Predictions of a model fitted to DFT (not calculations):

## KTaO3/Ba0.5Ca0.5TiO3 on Ca0.5Pb0.5SnO3(001)
an ML model of a dielectric-dependent hybrid with spin–orbit coupling results
remark: this method failed a lab check
conduction band discontinuity ΔEc (positive if higher in Ba0.5Ca0.5TiO3): -0.14 eV

## BiScO3/Ba0.5Pb0.5TiO3 interface, coherently strained to (001)-oriented KTaO3
an ML model of a dielectric-dependent hybrid with spin–orbit coupling results
remark: this method failed a lab check
conduction band discontinuity ΔEc (positive if higher in Ba0.5Pb0.5TiO3): -0.99 eV

## PbTiO3/CaHf0.25Sn0.75O3 interface, coherently strained to (001)-oriented PbSn0.5Ti0.5O3
an ML model of a dielectric-dependent hybrid with spin–orbit coupling results
remark: this method failed a lab check
conduction band discontinuity ΔEc (positive if higher in CaHf0.25Sn0.75O3): 1.40 eV

## SrSiO3/SrZrO3 interface, coherently strained to (001)-oriented KTaO3
an ML model of a dielectric-dependent hybrid with spin–orbit coupling results
remark: this method failed a lab check
conduction band discontinuity ΔEc (positive if higher in SrZrO3): 2.38 eV

## SrSn0.75Ge0.25O3/BiScO3 on CaZrO3(001)
an ML model of a dielectric-dependent hybrid with spin–orbit coupling results
remark: this method failed a lab check
conduction band discontinuity ΔEc (positive if higher in BiScO3): 0.96 eV

## LaAl0.5Lu0.5O3/KTa0.5Nb0.5O3 interface, coherently strained to (001)-oriented KTaO3
an ML model of a dielectric-dependent hybrid with spin–orbit coupling results
remark: this method failed a lab check
conduction band discontinuity ΔEc (positive if higher in KTa0.5Nb0.5O3): -3.44 eV

## Sr0.5Pb0.5HfO3/K0.5Ag0.5Ta0.5Nb0.5O3 on YScO3(001)
an ML model of a dielectric-dependent hybrid with spin–orbit coupling results
remark: this method failed a lab check
conduction band discontinuity ΔEc (positive if higher in K0.5Ag0.5Ta0.5Nb0.5O3): -1.57 eV

## β-Al0.25In0.25Ga1.5O3/β-(In0.25Ga0.75)2O3 interface, coherently strained to (010)-oriented β-Al1.25In0.5Ga0.25O3
an ML model of a dielectric-dependent hybrid with spin–orbit coupling results
remark: this method failed a lab check
conduction band discontinuity ΔEc (positive if higher in β-In0.5Ga1.5O3): -0.47 eV